{"formula": "CaO2", "sg": "Pa-3", "case": "at 300 K", "xc": "ML-r2SCAN", "monoisotopic lattice thermal conductivity [W m⁻¹ K⁻¹]": 11}
{"formula": "amorphous germanium-arsenic-selenium (16 at.% Ge, 10 at.% As and 74 at.% Se)", "xc": "ML-r2SCAN+D3", "remark": "a learned potential made the glass", "energy of formation (E_form) [eV per atom]": -0.1}